# Values estimated by a neural network for possibly hypothetical materials (not simulated directly)

When a Se10O19(110) slab (space group No. 26) (from the bulk band edges) is calculated with ML-HSE06 hybrid DFT, the ionization potential is 7.8 eV.

When an AgMnS2O8(10-1) slab (space group No. 12) (from the bulk band edges) is calculated with ML-r2SCAN meta-GGA, the ionization potential is 7.4 eV.

When an Ag2P3(11-1) slab (space group No. 12) (from the bulk band edges) is calculated with ML-r2SCAN meta-GGA, the ionization potential is 5.0 eV.

When the (20-1) surface of Sb3GaSn2Se8 (space group C2/m) (from the bulk band edges) is calculated with ML-r²SCAN+rVV10, the ionization potential is 4.7 eV.

We ran ML-HSE06 hybrid DFT on a Mg5Li2N4(001) slab (space group No. 121) (from the bulk band edges) and found that its ionization potential is 3.8 eV.

We ran ML-HSE06 hybrid DFT on a FrRb2F6(0001) slab (space group No. 164) (from the bulk band edges) and found that its ionization potential is 7.9 eV.

We ran ML-r²SCAN+rVV10 on a KHSi2O4(010) slab (space group No. 14) (from the bulk band edges) and found that its ionization potential is 6.3 eV.

When the (001) surface of GeO2 (space group Pbca) (from the bulk band edges) is calculated with ML-HSE06 hybrid DFT, the ionization potential is 9.8 eV.

When an AgLaGeTe3(001) slab (space group No. 11) (from the bulk band edges) is calculated with ML-HSE06 hybrid DFT, the ionization potential is 5.1 eV.

We ran ML-r2SCAN meta-GGA on a Pb6MoAg2In10S25(107) slab (space group No. 119) (from the bulk band edges) and found that its ionization potential is 5.3 eV.

We ran ML-HSE06 hybrid DFT on a MoNiO4(011) slab (space group No. 63) (from the bulk band edges) and found that its ionization potential is 8.9 eV.

We ran ML-HSE06 hybrid DFT on a NbMnMg30O32(101) slab (space group No. 123) (from the bulk band edges) and found that its ionization potential is 3.0 eV.

When a Zn16S15(100) slab (space group No. 217) (from the bulk band edges) is calculated with ML-r2SCAN meta-GGA, the ionization potential is 5.8 eV.

When a ZnBa2S3(10-1) slab (space group No. 15) (from the bulk band edges) is calculated with ML-r2SCAN meta-GGA, the ionization potential is 4.5 eV.

We ran ML-HSE06 hybrid DFT on the (111) surface plane of fayalite (Fe2SiO4) (from the bulk band edges) and found that its ionization potential is 5.1 eV.

We ran ML-r²SCAN+U on a Co2CdMgF8(100) slab (space group No. 65) (from the bulk band edges) and found that its ionization potential is 7.4 eV.

When a TaHfBa2KO7(113) slab (space group No. 123) (from the bulk band edges) is calculated with ML-r2SCAN meta-GGA, the ionization potential is 4.5 eV.

We ran ML-HSE06 hybrid DFT on a GaMgNd3S7(11-20) slab (space group No. 173) (from the bulk band edges) (remark: 4f levels left out) and found that its ionization potential is 4.9 eV.

When a Mg5Cs2B4N8(010) slab (space group No. 15) (from the bulk band edges) is calculated with ML-HSE06 hybrid DFT, the ionization potential is 4.1 eV.

We ran ML-r2SCAN meta-GGA on a FeCuSe2(110) slab (space group No. 111) (from the bulk band edges) and found that its ionization potential is 5.5 eV.

When a Cs2Sr(100) slab (space group No. 62) (from the bulk band edges) is calculated with ML-HSE06 hybrid DFT, the ionization potential is 2.7 eV.

We ran ML-HSE06 hybrid DFT on a CaAs2O6(11-20) slab (space group No. 162) (from the bulk band edges) and found that its ionization potential is 9.2 eV.

When a Co4Ba3GeBr2O10(100) slab (space group No. 4) (from the bulk band edges) is calculated with ML-r2SCAN meta-GGA, the ionization potential is 5.2 eV.

When a GeSi2(2-1-12) slab (space group No. 162) (from the bulk band edges) is calculated with ML-HSE06 hybrid DFT, the ionization potential is 5.0 eV.

We ran ML-HSE06 hybrid DFT on a V2RhTlO8(10-12) slab (space group No. 164) (from the bulk band edges) and found that its ionization potential is 7.8 eV.

When a MoV2P6Se14S7(010) slab (space group No. 4) (from the bulk band edges) is calculated with ML-HSE06 hybrid DFT, the ionization potential is 6.2 eV.

We ran ML-r2SCAN meta-GGA on a monoclinic Mo2BaTeO9(100) slab (from the bulk band edges) and found that its ionization potential is 7.9 eV.

When a Ba2CuV2O8(10-1) slab (space group No. 12) (from the bulk band edges) is calculated with ML-r2SCAN meta-GGA, the ionization potential is 6.2 eV.

We ran ML-r²SCAN+rVV10 on a V7CdI12(11-20) slab (space group No. 148) (from the bulk band edges) and found that its ionization potential is 5.1 eV.

We ran ML-HSE06 hybrid DFT on a H3P5O9(032) slab (space group No. 2) (from the bulk band edges) and found that its ionization potential is 7.5 eV.

When the (10-11) surface of Rb2SrNb6Cl18 (space group R-3) (from the bulk band edges) is calculated with ML-HSE06 hybrid DFT, the ionization potential is 5.3 eV.

When a Si2FeCo3O8(01-12) slab (space group No. 166) (from the bulk band edges) is calculated with ML-r²SCAN+U, the ionization potential is 6.1 eV.